Estimates, from a fitted model

# ML-estimated Debye temperature [K]; ML-estimated ΔH_f [eV/atom]; ML-estimated thermal conductivity [W/(cm K)]; ML-estimated bulk modulus [GPa]
BaGeP₂, 270 -0.72 0.041 50
Mn₂Mo, 441 -0.05 0.10 193
Na0.6Co0.5Sn0.5O2, 433 -1.76 0.039 112
Ga₄Mo₂Zr, 406 -0.40 0.15 154
CuTe₀.₈₃Rh₂S₃.₁₇ (Fd3̄m, No. 227), 242 -0.51 0.029 103
SrMg2Ir, 231 -0.29 0.23 56
Ba₂GeSe, 195 -1.45 0.009 33.5
AgGa₃, 236 -0.03 0.41 66
Ba₀.₇Sr₀.₃Co₂P₂ (I4/mmm, No. 139), 356 -0.84 0.17 82
RuS, 413 -0.44 0.17 185
RuNd₁₀Se₃, 191 -0.94 0.011 52
PtSrSb₃, 208 -0.72 0.10 75
Mo₀.₈Ta₀.₂, 409 -0.11 1.3 253
ZnNa2SnS4, 226 -0.99 0.019 30.1
PdBi₂Sr, 175 -0.68 0.13 58
CaTaS₂, 353 -1.59 0.057 104